All results below come from a machine-learned surrogate that estimates what the named method would give; none is a calculation or measurement. Some random noise has been added.

The estimated r2SCAN data give the dopant segregation energy (positive if the dopant prefers the semiconductor interior to every interface site) for the Ti3Au/Ge(110) heterointerface hosting O at an interstitial site (remark: an idealized interface) as -1.4 eV.
Evaluating the work of separation after relaxation for Au(001) on FeB-type TiSi(110) with Cl at a dose of 1.3e15 cm^-2 between them (remark: not checked against measurements) with estimated r2SCAN gives 0.2 J/m2.
Modelling the ScCu2Ga (relaxed from COD 1524876)/Ge(001) interface with P on the Ge sublattice (remark: an idealized interface) with estimated r2SCAN, one finds that the segregation energy (best interface site versus semiconductor bulk, negative values favour pile-up) is about -1.54 eV.
The entry for germanium containing the H interstitial attached to a vacancy with four Al on neighbouring lattice sites records the estimated HSE06 incremental binding energy (separate cluster and interstitial minus the combined complex, all neutral) as 1.52 eV.
The short answer is that the estimated r2SCAN+rVV10 interfacial work of separation for the Au(111)-on-La2O3(0001) (A-type sesquioxide structure) interface carrying N at 9.6 atoms per nm² (remark: this method failed a lab check: a work of adhesion's change between two substrates) is 0.34 J/m2.
According to estimated HSE06, the pair dissociation energy (energy needed to split the neutral pair into isolated neutral defects) for interstitial Zn and Ca on the Si sublattice on neighbouring sites in SiGe, ordered as zinc blende (the real alloy is random) equals 2.67 eV.
With estimated r2SCAN, the dopant segregation energy (best interface site relative to the semiconductor interior, negative if the interface is preferred) for Se on the Si sublattice located at the Si(111)/LaOs2 (relaxed from COD 1537874) boundary (remark: an idealized interface) is -1.9 eV.
The estimated HSE06 value of the pairing energy (isolated neutral defects minus neutral pair, positive if bound) for a substitutional Nb atom paired with the La_Ge substitutional defect at nearest-neighbour distance in germanium is 2.9 eV.
With estimated r2SCAN, the dopant segregation energy (positive if the dopant prefers the semiconductor interior to every interface site) for the Se_Ge substitutional defect at the interface of Ge(001) with an overlayer of ZrGe (FeB type) (remark: an idealized interface) is -3.0 eV.
The binding energy (drop in energy from two distant neutral defects to one neutral pair) obtained with estimated HSE06 for an interstitial Cl atom directly beside a vacancy on the O sublattice in θ-Al2O3 is 9.9 eV.
[estimated r2SCAN] The interfacial segregation energy for the Al_Si substitutional defect at the interface of Si(001) with an overlayer of GdSi2 (remark: an idealized interface) is -1.43 eV.
For the nearest-neighbour configuration of Fe at a site normally held by Mg and one Fe atom in an interstitial position in rock-salt MgO, estimated HSE06 gives the binding energy (cost of moving the two defects far apart, all species neutral) as 2.8 eV.
This section concerns an overlayer of Co(0001) on Ti-ended tetragonal perovskite-type PbTiO3(100) with Mn at a dose of 1.1e15 cm^-2 at the buried interface (remark: this method failed a lab check: a work of adhesion's change between two substrates), whose work of separation (relaxed, with the impurity staying on whichever surface gives the lower energy) in estimated r2SCAN+rVV10 is 1.88 J/m².
Using estimated HSE06, we find that the pairing energy (isolated neutral defects minus neutral pair, positive if bound) for BAs (F-43m) containing vanadium substituting for B and Ta on the B sublattice as nearest neighbours is 1.3 eV.
Note on one P atom in place of a host Si atom placed at the PdGa (relaxed from COD 8103055)-on-Si(001) interface (remark: an idealized interface): interfacial segregation energy with estimated r2SCAN is -0.7 eV.
